Estimates for ideal, clean interfaces

1. NaBr(100) on top of Ba2ZrO4(001): ML-estimated r2SCAN+rVV10 work of separation 0.67 J/m²